Estimated by a model fitted to DFT

Compound  System  Method  Remark  ε(+2/0) − Ev [eV]
α-quartz SiO2  pair made of a P-for-Si substitution and a K interstitial  ML-estimated DFT-HSE06  shallow levels aren't counted  4.36